# Values estimated by a neural network for materials that may not exist

We ran ML-r²SCAN on the Y/a-ZrO2 interface (remark: a learned potential made the glass; this method failed a lab check) and found that its effective work function is 3.58 eV. When the Ta3Zn/a-HfO2 interface is calculated with ML-r²SCAN (remark: a learned potential made the glass; this method failed a lab check), the effective work function is 3.77 eV. We ran ML-r²SCAN on the crystalline Tc3Mo/a-ZrO2 interface, with 4.5 O/nm² at the interface (remark: a learned potential made the glass; this method failed a lab check) and found that its effective work function is 4.48 eV. When the Ir3Ag/a-ZrO2 interface is calculated with ML-r²SCAN (remark: a learned potential made the glass; this method failed a lab check), the effective work function is 4.41 eV. We ran ML-r²SCAN on the crystalline Hf3TaN4/a-HfSiO4 interface, with 2 O/nm² at the interface (remark: a learned potential made the glass; this method failed a lab check) and found that its effective work function is 4.25 eV. We ran ML-r²SCAN on the Pt3Mo/a-ZrO2 interface (remark: a learned potential made the glass; this method failed a lab check) and found that its effective work function is 4.76 eV. We ran ML-r²SCAN on the crystalline HfNb/a-Al2O3 interface, with 4.5 O/nm² at the interface (remark: a learned potential made the glass; this method failed a lab check) and found that its effective work function is 3.69 eV. When the crystalline HfIr/a-HfO2 interface is calculated with ML-r²SCAN (remark: a learned potential made the glass; this method failed a lab check), the effective work function is 3.84 eV.